Estimates, from a fitted model

Columns: ML-estimated formation enthalpy [eV/atom]; ML-estimated bulk modulus K [GPa]; ML-estimated volume per atom [Å³/atom]; ML-estimated modulus of rigidity [GPa]; ML-estimated θ_D [K]
HfAl0.65Zn2.35 is -0.36 108 16.40 64 326
VCo2 is -0.14 214 11.61 87 463
Fe4PF9 is -2.42 68 12.70 26.6 365
MnAsP6RhAu4 is -0.25 115 17.84 43.8 261
ZnCd is -0.02 52 18.45 28.5 247
NdPSe is -1.63 79 23.1 42.5 297
DyRhO3 (space group Pnma) is -2.50 199 11.38 82 423
TeCl5 is -0.58 8.5 30.5 4.67 137
Tl3MgF7 is -2.42 43.8 16.63 18.9 207
AlRbH3 is -0.26 13.3 18.05 8.8 253
PbS0.62Se0.38 is -0.50 53 27.1 28.4 176
Yb3V is 0.05 28.6 30.5 15.1 140
ZrNa2O3 is -2.88 82 12.64 56 528
Rb2SeBr6 (space group Fm-3m) is -1.03 16.1 32.3 7.8 138
Li2O0.8Se0.2 is -1.93 61 10.21 50 705
La3As2 is -1.39 69 28.8 33.1 227
P3RhO9 (space group C2/c) is -2.07 33.9 12.78 34.5 430
Ta3Os2 is -0.32 301 16.34 125 309
Mo3Al4Mg5O20 is -2.79 103 12.03 52 546
ScBr3 is -1.99 15.5 30.5 10.0 165
PdNb2ScO6 is -2.75 171 11.76 65 434
Li1.98K0.02N0.914 is -0.49 51 10.09 38.5 660
HfRb2O3 is -2.78 57 19.17 24.8 259
CaYb2Au5F23 is -2.13 22.6 15.52 11.6 176